Estimates, from a fitted model

Recall: the ML-estimated volume per atom of HfS is 16.61 Å³.
FeCrBaO4? ML-estimated volume per atom is 14.0 Å³.